Machine-learning estimates, not calculations

{"compound": "body-centered cubic Mo(110)/tetragonal Bi2OS2(001) junction", "method": "ML-r²SCAN+rVV10", "remark": "this method failed a lab check: work of separation", "W_sep [J m-2]": 2.6}
{"compound": "cubic GaSb(110)/tetragonal MgH2(100) junction", "method": "ML-r²SCAN+rVV10", "W_sep [J m-2]": 0.6}
{"compound": "orthorhombic TiGe2(010)/orthorhombic InS(010) junction", "method": "ML-r²SCAN+rVV10", "remark": "this method failed a lab check: work of separation", "W_sep [J m-2]": 1.4}
{"compound": "body-centered cubic V(111)/hexagonal Si3N4(10-10) junction", "method": "ML-r²SCAN+rVV10", "remark": "this method failed a lab check: work of separation", "W_sep [J m-2]": 3.6}